La3SrLi4 (Pmm2)
functional: ML-DFT (r2SCAN)
estimated band gap E_g: 0.00 eV